crystal	space group	system	functional	remark	result
SiGe(001)–Ir interface	-	-	ML-r2SCAN with HSE06 band edges	this method failed a lab check	Schottky barrier Φn 0.80 eV
Ca2Ga2Sn9Ir	#164	tin–iridium anti-site defect pair, charge: 0	ML-DFT-r2SCAN	-	formation energy of a close antisite pair 1.80 eV
BiPb gate electrode on a-HfO2	-	-	ML-DFT-r2SCAN	a learned potential made the glass; this method failed a lab check	gate electrode EWF 4.25 eV
amorphous Ge–As–S (20 at.% Ge, 29 at.% As and 51 at.% S)	-	-	ML-r2SCAN+D3	a learned potential made the glass	estimated band gap excluding tail states 1.93 eV
Ca2TiO4	#142	-	ML-DFT-r2SCAN	-	direction-averaged coefficient of linear thermal expansion (CLTE) at room temperature 11.0 ×10⁻⁶ K⁻¹
Sr2LaSn4Ir3(010) slab	#65	-	ML-RPBE	-	DFT-RPBE adsorption energy E_ads of H -0.29 eV
amorphous Ga–Ge–Te–Se (11 at.% Ga, 22 at.% Ge, 26 at.% Te and 41 at.% Se)	-	-	ML-DFT-HSE06	a learned potential made the glass	estimated band gap excluding tail states 1.70 eV
Ag16Mg8MoSi7O32	P1	-	ML-DFT-r2SCAN	-	heat of formation -1.89 eV atom⁻¹
BiRuSe	#14	As replacing Se, growth conditions giving the lowest defect formation energy	ML-r2SCAN with HSE06 band edges	further charges may be stable	formation energy ΔEf with the Fermi level at the center of the bandgap 0.45 eV
NiFeTe	C2/m	(100) surface	ML-r2SCAN+rVV10	-	vacuum work function 4.43 eV
amorphous Ti–Si–O–H (18 at.% Ti, 52 at.% Si, 11 at.% O and 19 at.% H, density 2.292 g/cm³)	-	-	ML-r2SCAN+rVV10	a learned potential made the glass	elastic modulus (E) 106 GPa
magnesium cyanamide	#194	for T = 300 K	ML-DFT-r2SCAN	-	isotopically pure κph 23.1 W/m-K
RbSrScO4	P31c	-	ML-DFT-r2SCAN	-	electron effective mass 1.14 m_0
Na2PuTaH2Br14	#2	-	ML-r2SCAN+rVV10	-	electron effective mass 15.9 m_0
Sm2C2Te(100) slab	#15	-	ML-DFT-PBEsol	-	vacuum work function 3.46 eV
zircon-structured YVO4(100)/Sn(100) interface	-	-	ML-r2SCAN+rVV10 with HSE06 band edges	-	Schottky barrier Φn 0.29 eV
Sc4SnS2	#63	-	ML-r2SCAN+rVV10	-	estimated Eg 0.00 eV
ScGaNi13Te2As6	#123	-	ML-DFT-r2SCAN	-	heat of formation -0.32 eV atom⁻¹
Ge2IrAl3	P63/mmc	(21-30) surface	ML-DFT-r2SCAN	-	vacuum work function 4.38 eV
Zn2FeCr3O8	#166	neutral O-site vacancy, O-rich limit	ML-r2SCAN+U	-	formation energy 5.22 eV
SiGe with an a-La0.7Ca0.3O1.35 overlayer	-	-	ML-r2SCAN with hybrid band edges	a learned potential made the glass; this method failed a lab check	CBO (barrier for electrons) 1.98 eV
Ag2HgO4	I41/a	Ag on Hg's site	ML-r2SCAN with HSE06 band edges	further charges may be stable	(+/0) donor level above the valence band 0.79 eV
monolayer WS2 on NbS2	-	-	ML-r2SCAN+rVV10 with HSE06 band edges	this method failed a lab check	Schottky barrier Φn 1.98 eV
LaGaO3(100) on a SrZnO2(101) substrate	-	-	ML-r2SCAN+rVV10 with HSE06 band edges	-	valence-band offset (LaGaO3 minus SrZnO2) -0.85 eV